Estimates for ideal, clean interfaces

ML-predicted r2SCAN+rVV10 gives TmAu(100) on Lu2Ti2O7(100) (remark: this method failed a lab check: work of separation) a work of separation of 2.08 J/m².